Calculated results with some random noise added

Within approximate HSE, the yttrium–tungsten complex ($\mathrm{Y_{Zr}}$–$\mathrm{W_{Hf}}$) in HfO$_4$Zr (Pc, No. 7) (an ordered alloy) (remark: some electrons of W_Hf–Y_Zr(-4) may be the host's own; some electrons of W_Hf–Y_Zr(-5) may be the host's own) is found to have a (4-/5-) level relative to the valence band maximum of 5.15 eV.
The tantalum–strontium complex ($\mathrm{Ta_{Hf}}$–$\mathrm{Sr_{Hf}}$) in HfO$_2$ (Pca2$_1$, No. 29) was studied in approximate HSE (remark: the host may rearrange around Sr_Hf–Ta_Hf(+1)), where its (+/-) level relative to the valence band maximum equals 1.04 eV.